Surrogate-model predictions

{"formula": "Pt(111) deposited on TaSb₂(001)", "xc": "estimated r²SCAN+rVV10", "work of separation (WoS) [J m-2]": 4.46}
{"formula": "Pt₃Ge₂(100) deposited on Ir(110)", "xc": "estimated r²SCAN+rVV10", "work of separation (WoS) [J m-2]": 4.16}
{"formula": "Au(100) deposited on Bi₂MgO₆(101)", "xc": "estimated r²SCAN+rVV10", "remark": "this method failed a lab check: work of separation", "work of separation (WoS) [J m-2]": 1.51}
{"formula": "Sr(101̄1) deposited on BeTe(110)", "xc": "estimated r²SCAN+rVV10", "remark": "this method failed a lab check: work of separation", "work of separation (WoS) [J m-2]": 0.85}
{"formula": "LaNi₂(111) deposited on V₂AlC(0001)", "xc": "estimated r²SCAN+rVV10", "work of separation (WoS) [J m-2]": 3.09}
{"formula": "Ti₂AlN(0001) deposited on TaIr₃(111)", "xc": "estimated r²SCAN+rVV10", "work of separation (WoS) [J m-2]": 5.77}
{"formula": "Pnma PtSi(100) on I-42d CaGeN2(110)", "xc": "estimated r²SCAN+rVV10", "remark": "this method failed a lab check: work of separation", "work of separation (WoS) [J m-2]": 2.56}
{"formula": "Sr₂Ru₃O₁₀(101̄) deposited on Cs₂S₃(010)", "xc": "estimated r²SCAN+rVV10", "remark": "this method failed a lab check: work of separation", "work of separation (WoS) [J m-2]": 0.63}
{"formula": "Nb₃Te₄(101̄0) deposited on Li₃Sb(110)", "xc": "estimated r²SCAN+rVV10", "remark": "this method failed a lab check: work of separation", "work of separation (WoS) [J m-2]": 0.85}
{"formula": "tetragonal MoO₂(001) deposited on V₂AlC(0001)", "xc": "estimated r²SCAN+rVV10", "work of separation (WoS) [J m-2]": 3.78}
{"formula": "P-6m2 WC(10-10) on Fm-3m BaSe(100)", "xc": "estimated r²SCAN+rVV10", "remark": "this method failed a lab check: work of separation", "work of separation (WoS) [J m-2]": 0.81}
{"formula": "trigonal SiO₂(101̄0) deposited on Sr₂Sn(100)", "xc": "estimated r²SCAN+rVV10", "work of separation (WoS) [J m-2]": 2.09}
{"formula": "CaWO₄(001)/Pt(111) interface", "xc": "estimated r²SCAN+rVV10", "remark": "this method failed a lab check: a work of adhesion's change between two substrates", "interfacial cleavage energy [J m-2]": 0.59}
{"formula": "HoTl(110) deposited on Ra(110)", "xc": "estimated r²SCAN+rVV10", "work of separation (WoS) [J m-2]": 1.32}
{"formula": "Pd(111) deposited on BaSnF₆(011̄2)", "xc": "estimated r²SCAN+rVV10", "remark": "this method failed a lab check: work of separation", "work of separation (WoS) [J m-2]": 0.54}
{"formula": "Pnnm CuSe2(010) on Pm-3m BaMoO3(111)", "xc": "estimated r²SCAN+rVV10", "work of separation (WoS) [J m-2]": 2.43}
{"formula": "R-3m AgScO2(01-12) on Pnma YF3(010)", "xc": "estimated r²SCAN+rVV10", "work of separation (WoS) [J m-2]": 0.91}
{"formula": "tetragonal YSi₂(001) deposited on Cu₃TaS₄(110)", "xc": "estimated r²SCAN+rVV10", "remark": "this method failed a lab check: work of separation", "work of separation (WoS) [J m-2]": 0.94}
{"formula": "WC(112̄0) deposited on TiSi(210)", "xc": "estimated r²SCAN+rVV10", "work of separation (WoS) [J m-2]": 4.03}
{"formula": "Pt₂Si(112) deposited on Li₃P(101̄0)", "xc": "estimated r²SCAN+rVV10", "remark": "this method failed a lab check: work of separation", "work of separation (WoS) [J m-2]": 1.76}
{"formula": "B-terminated NbB₂(0001)/Ba(110) interface", "xc": "estimated r²SCAN+rVV10", "remark": "this method has passed no lab check, and failed one on pairs that react", "interfacial cleavage energy [J m-2]": 2.76}
{"formula": "MoP(0001) deposited on CdGeAs₂(110)", "xc": "estimated r²SCAN+rVV10", "remark": "this method failed a lab check: work of separation", "work of separation (WoS) [J m-2]": 3.32}
{"formula": "Pt₂Si(101) deposited on GaAs(110)", "xc": "estimated r²SCAN+rVV10", "remark": "this method failed a lab check: work of separation", "work of separation (WoS) [J m-2]": 1.5}
{"formula": "PrB₆(111) deposited on Ni₂In₃(101̄0)", "xc": "estimated r²SCAN+rVV10", "work of separation (WoS) [J m-2]": 1.85}
{"formula": "PtGe₂(010) deposited on BaAgP(101̄2)", "xc": "estimated r²SCAN+rVV10", "remark": "this method failed a lab check: work of separation", "work of separation (WoS) [J m-2]": 1.45}
{"formula": "δ-NbN(100) deposited on PaN(100)", "xc": "estimated r²SCAN+rVV10", "work of separation (WoS) [J m-2]": 2.11}
{"formula": "Fd-3m NdMg2(111) on Fd-3m ZrW2(110)", "xc": "estimated r²SCAN+rVV10", "work of separation (WoS) [J m-2]": 3.22}
{"formula": "I41md NbAs(001) on P63/mmc Re(10-11)", "xc": "estimated r²SCAN+rVV10", "work of separation (WoS) [J m-2]": 5.11}
{"formula": "NaTaO₃(120)/Pd(111) interface", "xc": "estimated r²SCAN+rVV10", "remark": "this method failed a lab check: a work of adhesion's change between two substrates", "interfacial cleavage energy [J m-2]": 0.83}
{"formula": "Ti₂C(110) deposited on LaOCl(001)", "xc": "estimated r²SCAN+rVV10", "remark": "this method failed a lab check: work of separation", "work of separation (WoS) [J m-2]": 0.85}
{"formula": "Si₂N₂O(110) deposited on AlN(112̄0)", "xc": "estimated r²SCAN+rVV10", "work of separation (WoS) [J m-2]": 3.38}
{"formula": "Ni₃Ge(100) deposited on Ni₃C(112̄3)", "xc": "estimated r²SCAN+rVV10", "work of separation (WoS) [J m-2]": 5.24}